Machine-learning estimates, not calculations

When Na_Sn–Mnᵢ in tetragonal rutile tin(IV) oxide is calculated with ML-predicted hybrid DFT (HSE06) (remark: shallow levels aren't counted), the transition level above valence band (+2/+1) is 1.19 eV.